Compound	Functional	Interfacial energy [J/m²]
Ga2AsSb (110) contacted by MoNi4	ML-r2SCAN	0.60
ZnS (001) contacted by TiNi	ML-r2SCAN	-0.20
BP (110) contacted by MoNi4	ML-r2SCAN	1.33
ZrC on Si(001), with segregated Y	ML-r2SCAN	0.65
InAlAs2 (110) contacted by YAg	ML-r2SCAN	-1.17
ZrZn on AlGaN2(0001)	ML-r2SCAN	-0.02
SiGe (001) contacted by LaS	ML-r2SCAN	0.72
Ga2AsP (110) contacted by GdSi	ML-r2SCAN	-0.50
Ge (110) contacted by ScGa	ML-r2SCAN	-0.38
ScCu on H-terminated diamond(110)	ML-r2SCAN	0.45
BeTe (001) contacted by Hf5Si3	ML-r2SCAN	0.83
InAs (110) contacted by Hf2Au	ML-r2SCAN	0.19